Surrogate-model predictions

ML-predicted r²SCAN gives Zn migration by the interstitial mechanism in TiO2 (I41/amd) (anatase, charge +3) a migration barrier of 1 eV.